Machine-learning estimates, not calculations

Compound & Theory & Remark & Result \\
\hline
tetragonal FePt (100)/W5Si3-type V₅Si₃ (110) & estimated r²SCAN+rVV10 & - & separation work 4.97 J/m^2 \\
C2/m NbAs2(10-1) on P63mc CuI(10-10) & estimated r²SCAN+rVV10 & this method failed a lab check: work of separation & separation work 0.57 J/m^2 \\
hexagonal MnAs (101̄0)/cubic TiIr₃ (100) & estimated r²SCAN+rVV10 & - & separation work 3.37 J/m^2 \\
tetragonal Ni₂B (211)/pyrochlore Bi₂Ir₂O₇ (100) & estimated r²SCAN+rVV10 & - & separation work 1.95 J/m^2 \\
Mn5Si3-type Y₅Si₃ (0001)/InSe (0001) (P6̄m2) & estimated r²SCAN+rVV10 & this method failed a lab check: work of separation & separation work 2.16 J/m^2 \\
Na (110) on MgO (110) & estimated r²SCAN+rVV10 & this method failed a lab check: a work of adhesion's change between two substrates & ideal work of separation (W_sep) 1.08 J/m^2 \\
P4/mmm FePd(001) on P4/nmm InBi(001) & estimated r²SCAN+rVV10 & - & separation work 1.92 J/m^2 \\
hexagonal NbSe₂ (0001)/cubic HoTl (111) & estimated r²SCAN+rVV10 & - & separation work 1.9 J/m^2 \\
body-centered cubic Mo (100)/hexagonal MnTe (101̄0) & estimated r²SCAN+rVV10 & this method failed a lab check: work of separation & separation work 2.09 J/m^2 \\
rhombohedral Ni₃S₂ (101̄1)/tetragonal BaMoO₄ (001) & estimated r²SCAN+rVV10 & this method failed a lab check: work of separation & separation work 0.84 J/m^2 \\
hexagonal Nb₃S₄ (101̄0)/cubic TiRu (110) & estimated r²SCAN+rVV10 & - & separation work 2.39 J/m^2 \\
P63/mmc C(0001) on P-3m1 Sm2O2S(0001) & estimated r²SCAN+rVV10 & this method failed a lab check: work of separation & separation work 0.24 J/m^2 \\
hexagonal Na₃Sb (101̄0)/hexagonal MoS₂ (0001) & estimated r²SCAN+rVV10 & - & separation work 0.38 J/m^2 \\
Ce (111) on corundum-type Al₂O₃ (011̄2) & estimated r²SCAN+rVV10 & this method failed a lab check: a work of adhesion's change between two substrates & ideal work of separation (W_sep) 1.6 J/m^2 \\
NiAl (110) on Ta₂Si (112) & estimated r²SCAN+rVV10 & this method has passed no lab check, and failed one on pairs that react & ideal work of separation (W_sep) 3.28 J/m^2 \\
orthorhombic Y₃TaO₇ (110)/trigonal Ag₂BaS₂ (0001) & estimated r²SCAN+rVV10 & - & separation work 0.76 J/m^2 \\